# A fitted model's guesses for real and hypothetical materials (not simulated directly)

* La2Mg4RuPd (Amm2): ML-r2SCAN negative of the ratio of the real to the imaginary part of the permittivity at 633 nm 0.2
* Hf2Nb3Al6InIr12 (R-3m): ML-r2SCAN Im ε_inter at ħω = 1.5 eV 21
* SrAu2Ga (P63/mmc): ML-r2SCAN average elastic wave velocity vm 1.9 km/s
* NaLiZrSe3 (P21/m): ML-r²SCAN + spin-orbit coupling energy separation of the spin-split valence bands 0.0 meV
* LaMgAl10Rh12 (P2/c): ML-r2SCAN reflectivity for light of wavelength 450 nm 47 %
* Ba2Ag3Zn4Ga (P-4m2): ML-r2SCAN cohesive energy with SOC 2.4 eV atom⁻¹
* C4H4BrCu3N6 (P-1): ML-r²SCAN shifted to the HSE06 gap direct absorption onset at α = 10 μm⁻¹ 4.1 eV
* AlSb(001) covered by HfRh: ML-r²SCAN with HSE06 band edges (remark: this method failed a lab check) p-type SBH 0.6 eV